Within ML-r2SCAN, RaTi(BO3)2 (space group R-3m) is found to have a hole mass of 1.63 m_e. Within ML-r²SCAN+rVV10, Ba$_2$Ga$_3$Sb$_3$Se$_5$Sr$_4$Te$_{10}$ (space group Cmc2$_1$, orthorhombic) is found to have a hole mass of 0.76 m_e. Ag$_2$MgPtS$_6$Sn (space group Cc, monoclinic) was studied in ML-r²SCAN+rVV10, where its hole mass equals 1.17 m_e. Within ML-r²SCAN+rVV10, Mo$_4$Se$_8$Si (space group F$\bar{4}$3m, cubic) is found to have a hole mass of 4.2 m_e. Br$_7$K$_2$PbSb (space group Pbam, orthorhombic) was studied in ML-r²SCAN+rVV10, where its hole mass equals 1.36 m_e. Within ML-r2SCAN, BrCaLuO$_2$ (space group P1, triclinic) is found to have a hole mass of 4.0 m_e. GeRb$_2$Se$_3$ (space group I2$_1$3, cubic) was studied in ML-HSE06 + SOC, where its hole mass equals 3.17 m_e. Within ML-r2SCAN, Be$_8$CaN$_6$ (space group I$\bar{4}$, tetragonal) is found to have a hole mass of 1.34 m_e. AlHgTe$_4$Y (space group P2$_1$/m, monoclinic) was studied in ML-r²SCAN+rVV10, where its hole mass equals 0.49 m_e. Within ML-r²SCAN+U, CuH$_4$MgO$_4$ (space group P2$_1$/c, monoclinic) is found to have a hole mass of 8.6 m_e. Within ML-r²SCAN+rVV10, Br$_4$Cl$_4$Cu$_7$Fr$_4$I$_4$Li (space group R$\bar{3}$, rhombohedral) is found to have a hole mass of 6.8 m_e. Within ML-r²SCAN+U, CaCo3Ge3Pb3O16 (space group P63) is found to have a hole mass of 11.0 m_e. Within ML-r²SCAN+rVV10, O$_8$Se$_2$Ti (space group P2$_1$/c, monoclinic) is found to have a hole mass of 7.5 m_e. Within ML-r²SCAN+rVV10, CaF$_{12}$Ta$_2$ (space group C2, monoclinic) is found to have a hole mass of 26.3 m_e. Within ML-r²SCAN+rVV10, CsK$_7$Mg$_{16}$Rb$_8$Sb$_{16}$ (space group R3m, rhombohedral) is found to have a hole mass of 0.79 m_e. Ag$_2$Ga$_4$LiNaS$_8$ (space group C2, monoclinic) was studied in ML-r2SCAN, where its hole mass equals 1.51 m_e. AgCl$_8$Ga$_2$K (space group R$\bar{3}$, rhombohedral) was studied in ML-r²SCAN+rVV10, where its hole mass equals 9.8 m_e. CaO$_6$Pb$_2$Sr (space group C2/c, monoclinic) was studied in ML-r2SCAN, where its hole mass equals 3.7 m_e. As$_3$Bi$_2$K$_3$O$_{12}$ (space group C2/c, monoclinic) was studied in ML-r2SCAN, where its hole mass equals 5.1 m_e. Within ML-r2SCAN, Mg$_3$N$_{10}$Th$_5$Zn$_2$ (space group Pmc2$_1$, orthorhombic) is found to have a hole mass of 1.14 m_e. Within ML-r2SCAN, FHgO (space group P$\bar{1}$, triclinic) is found to have a hole mass of 2.04 m_e. I$_3$NbRb (space group P6$_3$/mmc, hexagonal) was studied in ML-r²SCAN+U+rVV10, where its hole mass equals 1.85 m_e. Within ML-r2SCAN, AlGeNaO$_4$ (space group I$\bar{4}$, tetragonal) is found to have a hole mass of 7.4 m_e. Within ML-r²SCAN+U, O$_6$Sr$_2$ThW (space group P$\bar{1}$, triclinic) is found to have a hole mass of 5.1 m_e.